Learned estimates of DFT results

[ML-DFT (r2SCAN)] MgZrBe₂Ni₂P₆ in I-42d (remark: without LO-TO splitting): top optical phonon = 573 cm⁻¹
[ML-DFT (r2SCAN)] Y₂Sc₆Te₉Se₃ in P1 (remark: without LO-TO splitting): top optical phonon = 263 cm⁻¹
[ML-DFT (r2SCAN)] titanium tin oxide (Ti₇SnO₁₆) in P1 (remark: without LO-TO splitting): top optical phonon = 825 cm⁻¹
[ML-r²SCAN+rVV10] SbNOF₆ in C2 (remark: without LO-TO splitting): top optical phonon = 1931 cm⁻¹